Estimates, from a fitted model

# ML-estimated bulk modulus [GPa]; ML-estimated isotropic shear modulus [GPa]; ML-estimated Debye temperature θ_D [K]
Rb2Ge8O17 | 90 45 429
K₂CaSi₂O₆ | 71 39 496
GdSr₄B₃O₁₀ | 90 40 408
Pd₇GdLa | 140 54 272
Mg₀.₉₅Ni₀.₀₅F₂ | 100 57 636
AlTe2O5Br | 32 22 260
Sn₂Be₃Te₂Se₁₁ | 25 16 203
RuBi₂Ir₃Ti₂O₁₅ | 190 72 388
orthorhombic EuBr₄Fe (space group Cmcm, #63) | 20 10 152
FePCl | 100 79 498
Al2Cu3Se6 | 46 17 219
AlMn₂Lu | 90 58 335
Mg₂.₉₉Ti₀.₀₁Sb₁.₈₇Bi₀.₁₃ | 40 15 216
V₀.₄₅Mo₀.₅₅O₂ | 210 90 579
Bi₁.₇₅Sb₀.₂₅Se₃ | 39 18 170
GaAs0.7Bi0.3 | 70 37 272